# Properties predicted by machine learning for materials that may not exist

1. a-Si0.62Y0.25Sr0.13O0.984N0.507: ML-r2SCAN meta-GGA (remark: a learned potential made the glass) energy of formation (E_form) -2.53 eV/atom
2. Tl3TaS4 (#217): ML-r2SCAN meta-GGA CBM effective mass 1.08 m₀
3. single-layer antimonene on a Pb (100) electrode: ML-r2SCAN+rVV10 with HSE06 band edges (remark: this method failed a lab check) ΦBn 0.68 eV
4. LuGaAl2O6(110) (#15), from the bulk band edges: ML-r2SCAN meta-GGA ionisation energy 7.42 eV
5. Zr in an hcp Co matrix (T = 750 K): ML-r2SCAN meta-GGA GB segregation free energy -0.89 eV
6. CoSnF4 (#2): ML-r2SCAN meta-GGA static relative permittivity 18.6
7. Hf3MgSc3In (#155): ML-r2SCAN, quasi-harmonic to first order αV/3 at 300 K (r2SCAN) 9.3 10⁻⁶/K
8. Cd0.3125Mg0.6875S0.625Te0.375/HgxZn1−xSe (x = 0.5625) interface on InP(001): ML-HSE06 + spin-orbit coupling (remark: this method failed a lab check) valence band offset of Cd0.3125Mg0.6875S0.625Te0.375 with respect to Hg0.5625Zn0.4375Se -0.09 eV
9. a-SiO2/a-HfO2 heterostructure with a ternary oxide interlayer of 75 cation% Ge and 25 cation% Pa: ML-r2SCAN meta-GGA (remark: a learned potential made the glass; this method failed a lab check; the HfO2 is largely crystalline) ΔVT -0.129 V
10. GaN (000-1)/NiSb interface: ML-r2SCAN with HSE06 band edges (remark: this method failed a lab check) ΦBn 1.17 eV
11. Ba2ZrO4 (#139), point defect Br_i: an ML model of the study of a defect (r2SCAN, against HSE06's band edges) (remark: further charges may be stable) defect formation energy for a midgap Fermi level, minimized over the allowed atomic chemical potentials 4.05 eV
12. HfC on Si(110): ML-r2SCAN meta-GGA interfacial energy γ 1.10 J m-2
13. ThNi5 (P6/mmm), (0001) surface: ML-r2SCAN meta-GGA surface formation energy 2.19 J m-2
14. AlGaO3/PbHfO3 interface on SrHfO3(001): an ML model of a dielectric-dependent hybrid + spin-orbit coupling (remark: this method failed a lab check) conduction band offset of PbHfO3 with respect to AlGaO3 -0.58 eV
15. a-Ga19Sb25S56: an ML model of a learned potential density 3.98 g/cc
16. a-SiO2/a-HfO2 heterostructure with a ternary oxide interlayer of 75 cation% Ca and 25 cation% Ce: ML-r2SCAN meta-GGA (remark: a learned potential made the glass; this method failed a lab check; the HfO2 is largely crystalline) ΔVT -0.752 V
17. Fe62Co9Mo7B22 amorphous alloy: ML-r2SCAN meta-GGA (remark: a learned potential made the glass) density 7.68 g/cc
18. Sr2Ho6TiV7O32 (P4/nmm): ML-r2SCAN meta-GGA shear modulus of elasticity 46.1 GPa
19. MgB2 (10-10) deposited on TiSi2 (001) (Cmcm): ML-r2SCAN+rVV10 (remark: this method failed a lab check) work of separation 3.51 J m-2
20. amorphous Ta64W36 oxide: ML-r2SCAN+rVV10 (remark: a learned potential made the glass) elastic modulus (E) 63 GPa
21. La9Cu4Ag2Sb3Rh2 (#36): ML-r2SCAN meta-GGA B0 62 GPa
22. Pd(111) on B-ended VB2(0001) (aluminium diboride structure): ML-r2SCAN+rVV10 (remark: this method failed a lab check) work of separation 3.99 J m-2
23. Cu2CdGeSe2S2 (#5): ML-r2SCAN+rVV10 formation energy per atom -0.45 eV/atom
24. Ca4Sb2O (001)/CaHCl (001) interface: ML-r2SCAN+rVV10 with HSE06 band edges valence band offset of Ca4Sb2O with respect to CaHCl 3.61 eV